Crystal, Symmetry, Theory, "Maximum e31,f of a clamped film [C/m2]"
Zr3GeO8, "P-43m, no. 215", ML-r2SCAN, 1.5
La5AgS8, "I-4, no. 82", ML-r2SCAN, 0.7
BiMg2ScO6, R3, ML-r2SCAN, 0.4
CuB2GaCe4, "I-42m, no. 121", ML-r2SCAN, 0.5
AgCdVO4, "I-4, no. 82", ML-r2SCAN, 0.5
ZnAlAsS, R3m, ML-r2SCAN, 0.07
MgGaBSe4, I-4, ML-r²SCAN+rVV10 and r²SCAN, 0.21
Cd3Zn2SSe4, "Imm2, no. 44", ML-r²SCAN+rVV10 and r²SCAN, 0.23